ZnBe2Se3 [Cc] by ML-r²SCAN -> largest shear d 2.04 pC/N
CuGa3O6 [Pc] by ML-r2SCAN and HSE06 -> largest shear d 7.6 pC/N
triclinic AlGa<sub>3</sub>Hg<sub>2</sub>Te<sub>6</sub>Se<sub>2</sub> [P1] by ML-r2SCAN+rVV10 and r2SCAN -> largest shear d 8.6 pC/N
triclinic Nb<sub>4</sub>MoO<sub>12</sub> [P1] by ML-r2SCAN+U and HSE06 -> largest shear d 24.9 pC/N